Predictions of a model fitted to DFT for known or invented materials:

According to ML-r²SCAN, melt-quenched amorphous 20.5In2O3·39.8GeO2·26.5SiO2·13.3SnO2 (remark: a learned potential made the glass) has a static dielectric constant ε0 of 9.9. At the ML-r²SCAN level, amorphous (Nb₂O₅)₀.₂₇₄(CaO)₀.₄₃₃(TiO₂)₀.₂₂₉(SiO₂)₀.₀₆₄ (remark: a learned potential made the glass) shows a static dielectric constant ε0 of 18.8. According to ML-r²SCAN, amorphous Si₀.₈Al₀.₂O₀.₇₄₂N₀.₇₇₂ (remark: a learned potential made the glass) has a static dielectric constant ε0 of 7.07. According to ML-r²SCAN, amorphous La52Y27Hf21 oxide (remark: a learned potential made the glass) has a static dielectric constant ε0 of 22.9. At the ML-r²SCAN level, amorphous (Al₂O₃)₀.₄₄₉(SiO₂)₀.₄₀₆(GeO₂)₀.₁₄₅ (remark: a learned potential made the glass) shows a static dielectric constant ε0 of 7.02. According to ML-r²SCAN, amorphous (In₂O₃)₀.₂₃₃(TeO₂)₀.₃₂₉(SiO₂)₀.₃₀₁(Ga₂O₃)₀.₁₃₇ (remark: a learned potential made the glass) has a static dielectric constant ε0 of 11.9. At the ML-r²SCAN level, amorphous (Ta₂O₅)₀.₆₅₅(Ga₂O₃)₀.₁₁₅(SnO₂)₀.₂₃ (remark: a learned potential made the glass) shows a static dielectric constant ε0 of 16.4. According to ML-r²SCAN, amorphous (GeO₂)₀.₈₈₉(In₂O₃)₀.₁₁₁ (remark: a learned potential made the glass) has a static dielectric constant ε0 of 8.1. At the ML-r²SCAN level, amorphous (Ta₂O₅)₀.₅₃₈(Ga₂O₃)₀.₁₇₁(BaO)₀.₂₉₁ (remark: a learned potential made the glass) shows a static dielectric constant ε0 of 15.6. At the ML-r²SCAN level, amorphous (BaO)₀.₄₃₅(B₂O₃)₀.₁₇₆(SiO₂)₀.₂₉₄(SrO)₀.₀₉₄ (remark: a learned potential made the glass) shows a static dielectric constant ε0 of 9.7. At the ML-r²SCAN level, amorphous Te58La35Ir7 oxide (remark: a learned potential made the glass) shows a static dielectric constant ε0 of 17.8. According to ML-r²SCAN, amorphous (Nb₂O₅)₀.₆₁(Ta₂O₅)₀.₃₉ (remark: a learned potential made the glass) has a static dielectric constant ε0 of 22.1. At the ML-r²SCAN level, amorphous (Ga₂O₃)₀.₅₀₄(TiO₂)₀.₄₉₆ (remark: a learned potential made the glass) shows a static dielectric constant ε0 of 15.4. At the ML-r²SCAN level, amorphous In₃₇Ge₁₅S₄₈ (remark: a learned potential made the glass) shows a static dielectric constant ε0 of 22.7. According to ML-r²SCAN, amorphous Hf43Al38Ta19 oxide (remark: a learned potential made the glass) has a static dielectric constant ε0 of 15.2. At the ML-r²SCAN level, amorphous (TiO₂)₀.₇₀₈(GeO₂)₀.₂₆₇(Ta₂O₅)₀.₀₂₆ (remark: a learned potential made the glass) shows a static dielectric constant ε0 of 19.6.